Values estimated by a neural network for known or invented materials (not simulated directly):

ML-r2SCAN meta-GGA run on interface between La₂Ni₃ and Ge(001) finished: interfacial energy per unit area (γ_int) = -1.53 J m-2
ML-r2SCAN meta-GGA run on Ca in Im-3m, dilute Se solute finished: enthalpy of solution from the pure element = -2.72 eV
ML-HSE06 hybrid DFT run on AlCr₁₂InCu₃Se₂₄ in P4mm, #99 finished: predicted Eg = 0.00 eV
ML-r2SCAN meta-GGA run on La3Ge4Si2 in C2/m finished: formation energy per atom = -0.69 eV/atom
ML-r2SCAN+U run on Na₂SrMnNb₂O₈ in P2₁/c, #14, (010) surface plane finished: VBM depth below vacuum = 4.70 eV
ML-r2SCAN+rVV10 run on K2Cu2Bi2Te3Se2 in P-1 finished: bulk modulus B0 = 31.9 GPa
ML-r2SCAN meta-GGA run on Zr2Rh4Pd2B in I4/mmm, (001) surface finished: workfunction = 4.47 eV
ML-HSE06 hybrid DFT run on Li₂TlRhF₈ in P2₁2₁2, #18 finished: predicted Eg = 2.98 eV
ML-r2SCAN+rVV10 run on a-Al₂O₃-P₂O₅-Na₂O (molar ratio 53:24:23) (remark: a learned potential made the glass) finished: E_form = -2.89 eV/atom
ML-r2SCAN meta-GGA run on Zr2Co2Ge in C2/c finished: formation energy per atom = -0.43 eV/atom
ML-r2SCAN+rVV10 run on Pd(001) on top of Ta-terminated Ta₂B(001) (remark: this method failed a lab check) finished: W_sep = 5.69 J m-2
ML-HSE06 hybrid DFT run on Ba3Te2O9 in P63/mmc, N on Te's site (remark: further charges may be stable) finished: (0/1-) thermodynamic transition level above the valence band edge = 1.91 eV